Estimates from a network trained on simulations for materials that may not exist.

## monoclinic H₃N₃O₉Ti₆ (C2, monoclinic)
ML-r2SCAN+rVV10 results
conduction-band effective mass: 2.47 m0